ML estimates (not simulated directly):

[ML-DFT-r2SCAN] hexagonal Y9Mg4Pt [P63/mmc, no. 194]: plasma frequency = 1.51 eV
[ML-DFT-r2SCAN] rhombohedral Y3Rh8Bi [R3m, no. 160]: plasma frequency = 3.12 eV
[ML-DFT-r2SCAN] tetragonal Ca3Y3AgO6 [I-42m, no. 121]: plasma frequency = 2.69 eV
[ML-DFT-r2SCAN] tetragonal HfVSn [P4/nmm, no. 129]: plasma frequency = 2.93 eV
[ML-DFT-r2SCAN] orthorhombic AlIr3Ge2 [Ibam, no. 72]: plasma frequency = 3.29 eV
[ML-DFT-r2SCAN] orthorhombic La6InAg5 [Cmmm, no. 65]: plasma frequency = 3.20 eV
[ML-DFT-r2SCAN] Mg4In24Ag8Bi7 [Cm]: plasma frequency = 3.58 eV
[ML-DFT-r2SCAN] orthorhombic Sr2CoAl2 [Immm, no. 71]: plasma frequency = 2.75 eV
[ML-DFT-r2SCAN] tetragonal Ti2NbGa4 [I4/mmm, no. 139]: plasma frequency = 3.45 eV
[ML-DFT-r2SCAN] monoclinic Y4Bi2Au [Cm, no. 8]: plasma frequency = 1.80 eV
[ML-DFT-r2SCAN] hexagonal CeNiP [P-62m, no. 189]: plasma frequency = 1.15 eV
[ML-DFT-r2SCAN] hexagonal MgZr5Sb3 [P63/mcm, no. 193]: plasma frequency = 2.45 eV
[ML-DFT-r2SCAN] triclinic BaSr2Cr2Ni2Au [P1, no. 1]: plasma frequency = 1.78 eV
[ML-DFT-r2SCAN] ZrTi6Sn6 [P6/mmm]: plasma frequency = 2.56 eV
[ML-DFT-r2SCAN] MnCo3Ga4 [Cm]: plasma frequency = 2.93 eV
[ML-DFT-r2SCAN] cubic YAl6 [Pm-3m, no. 221]: plasma frequency = 5.84 eV
[ML-DFT-r2SCAN] tetragonal Lu5Hf4Al6Ag2Au3 [I-4, no. 82]: plasma frequency = 1.63 eV
[ML-DFT-r2SCAN] monoclinic HfTi2AlSiW3 [C2/m, no. 12]: plasma frequency = 2.67 eV
[ML-DFT-r2SCAN] Sc4RhPd5 [C2/m]: plasma frequency = 3.63 eV
[ML-r2SCAN+rVV10] trigonal TlCaSn2N2 [P-3m1, no. 164]: plasma frequency = 4.22 eV
[ML-DFT-r2SCAN] monoclinic Ba8PdAg2 [C2/m, no. 12]: plasma frequency = 1.57 eV
[ML-DFT-r2SCAN] monoclinic Pd2Au6GeSi [C2/m, no. 12]: plasma frequency = 5.09 eV
[ML-DFT-r2SCAN] tetragonal BaLa2Mg3 [P4/mmm, no. 123]: plasma frequency = 2.72 eV
[ML-DFT-r2SCAN] trigonal La12In4FeCo [P3m1, no. 156]: plasma frequency = 1.57 eV
[ML-DFT-r2SCAN] Nb2IrCu2 [C2/c]: plasma frequency = 3.40 eV
[ML-DFT-r2SCAN] hexagonal La5Si3P [P63/mcm, no. 193]: plasma frequency = 0.58 eV
[ML-DFT-r2SCAN] orthorhombic Pt2GaGe [Pmmn, no. 59]: plasma frequency = 6.53 eV
[ML-DFT-r2SCAN] orthorhombic Sc10In8Ir3 [Cmmm, no. 65]: plasma frequency = 2.56 eV
[ML-DFT-r2SCAN] Mg3IrGa3 [C2/m]: plasma frequency = 4.66 eV
[ML-DFT-r2SCAN] tetragonal Sc5Mg2Rh2Pd [P4/mbm, no. 127]: plasma frequency = 2.65 eV
[ML-DFT-r2SCAN] rhombohedral La4ZnIn2 [R-3m, no. 166]: plasma frequency = 2.20 eV
[ML-DFT-r2SCAN] monoclinic Mg2Al2Zn2Cu3Ir3 [Pm, no. 6]: plasma frequency = 5.12 eV